Estimates for ideal, clean interfaces

At the estimated r²SCAN+rVV10 level, hexagonal C (0001) grown on β-Co (100) shows an ideal work of separation (W_sep) of 0.68 J m⁻².